# Predictions of a model fitted to DFT (not simulated directly)

We ran ML-r²SCAN+U on rhombohedral ScTiV2O6 (R3) (remark: without LO-TO splitting) and found that its top zone-centre optical mode is 651 cm-1.
We ran ML-r²SCAN+U on monoclinic Sr4InSO8 (C2/m) (remark: without LO-TO splitting) and found that its top zone-centre optical mode is 863 cm-1.
When triclinic Ca3GeO5 (P-1) is calculated with ML-DFT (r2SCAN) (remark: without LO-TO splitting), the top zone-centre optical mode is 786 cm-1.
We ran ML-r²SCAN+U on orthorhombic ZnNiF4 (Cmmm) (remark: without LO-TO splitting) and found that its top zone-centre optical mode is 521 cm-1.